Note: every value here is a machine-learned estimate of the named method's result; none was calculated or measured. Some random noise has been added.

The estimated HSE06 defect-defect binding energy for the nearest-neighbour pair of N substituting for Si and vanadium occupying one Si site in silicon (remark: all defects neutral) is 2.5 eV.
The table lists the estimated HSE06 neutral-state binding energy for N at a site normally held by Si and a single Fe interstitial side by side in silicon as 1.7 eV.
Using estimated HSE06, we find that the stepwise interstitial binding energy for an interstitial W atom held at a vacant site bordered by four C in substitutional positions in silicon (remark: all defects neutral) is 2.5 eV.
As for Mo at an interstitial site attached to a cluster of four B substituted next to a vacancy in Ge (Fd-3m) (remark: all defects neutral), the interstitial-to-cluster binding energy with estimated HSE06 comes out at about 4.3 eV.
For a system consisting of silicon with B at an interstitial site sitting right next to the S_i defect, the estimated HSE06 neutral-state binding energy is 2.1 eV.
For a single S atom replacing Ge and Ta at an interstitial site on neighbouring sites in SiGe, ordered as zinc blende (the real alloy is random), estimated HSE06 gives the binding energy (cost of moving the two defects far apart, all species neutral) as 1.5 eV.
The estimated HSE06 functional places the trap binding energy (last interstitial only, all species neutral, positive if trapped) for the O interstitial trapped by a single Be3V defect in silicon at about 2.9 eV.
For S occupying one Si site adjacent to one W atom in place of a host Ge atom in SiGe, ordered as zinc blende (the real alloy is random), the binding energy (separated minus paired, all defects neutral) at the estimated HSE06 level of theory is 1.9 eV.
Entry for a vacancy decorated with three Ga on adjacent substitutional sites in Ge (Fd-3m): estimated HSE06 full dissociation energy (cost of separating the cluster into a vacancy and individual dopants, all neutral) = 1.56 eV.
Within estimated HSE06, the interstitial-to-cluster binding energy for the Ag interstitial bound to the dopant-decorated vacancy As2V in Si (remark: all defects neutral) comes to 4.1 eV.
Turning to interstitial Pd trapped by a vacancy with two Zn on neighbouring lattice sites in Si (Fd-3m) (remark: all defects neutral), the estimated HSE06 incremental interstitial binding energy amounts to 3.2 eV.
Here the pair binding energy for an extra Na atom between lattice sites and a single Li interstitial in adjacent positions in the silicon lattice (remark: all defects neutral) is given by estimated HSE06 as 0.9 eV.
Estimated HSE06 puts the binding energy (neutral pair relative to its separate neutral parts, positive if bound) for O at an interstitial site in the first coordination shell of Hf substituting for Ge in Ge (Fd-3m) at 2.16 eV.
The neutral complex binding energy for the 1NN complex of substitutional P on the Si site with substitutional S on the Ge site in SiGe, according to estimated HSE06, is about 1.27 eV.
With exchange and correlation described by estimated HSE06, the sequential binding energy (energy with which the preformed neutral cluster holds one further neutral interstitial) for the defect in Ge made by adding a single Li interstitial to the vacancy-centred C3V cluster is about 3.0 eV.
